Approximate values from a learned model for known or invented materials (not calculations)

formula, symmetry, case, functional, remark, result
"crystalline WSc on Al2O3, interfacial oxygen 4.5 nm⁻²", -, -, ML-r²SCAN, a learned potential made the glass, work per unit area to separate the interface without relaxation 3.36 J/m²
Au3F8, P21/c, -, ML-r²SCAN, -, ΔHf -1.12 eV per atom
crystalline Co3NiN4 on Al2O3, -, -, ML-r²SCAN, a learned potential made the glass; this method failed a lab check, effective work function 4.37 eV
H6IN6Cl, P-1, -, ML-r2SCAN+rVV10, -, electron effective mass m* 2.9 m_0
tetragonal Nb4O7Sr2, "I4/mmm, No. 139", -, ML-r²SCAN, -, predicted band gap Eg 0.00 eV
BaS, Fm-3m, Bi on Ba's site, ML-r2SCAN+rVV10 with HSE06 band edges, further charges may be stable, donor level (1+/0) above Ev 2.42 eV
"Cd0.5Zn0.5Se/Mg0.9375Zn0.0625Se interface, coherently strained to (001)-oriented InP", -, -, ML-HSE06 + SOC, this method failed a lab check, ΔEv (Zn0.5Cd0.5Se relative to Zn0.0625Mg0.9375Se) 0.79 eV
BL SrHBr, -, -, ML-r2SCAN+rVV10, this method failed a lab check, interlayer separation energy 0.320 J/m²
tetragonal ordered LiSn0.5Si0.5S2, "I-42m, No. 121", (001) surface, ML-r2SCAN+rVV10, -, valence band maximum below the vacuum level 5.24 eV
monoclinic HfO2 (10-1)/cubic BeSe (100) stack, -, -, ML-r2SCAN+rVV10 with HSE06 band edges, -, ΔEv (HfO2 relative to BeSe) -2.95 eV
triclinic Fe2Li4N3O9, "P1, No. 1", at 300 kelvin, ML-r²SCAN, -, κ_lat without phonon-isotope scattering 2.36 W/(m K)
"crystalline TaTc on ZrO2, interfacial oxygen 4.5 nm⁻²", -, -, ML-r²SCAN, a learned potential made the glass, work per unit area to separate the interface without relaxation 3.28 J/m²